{"formula": "glassy Te0.35P0.27Sb0.2As0.18", "xc": "ML-r²SCAN+rVV10", "remark": "a learned potential made the glass", "formation energy relative to the pure elements [eV per atom]": 0.10}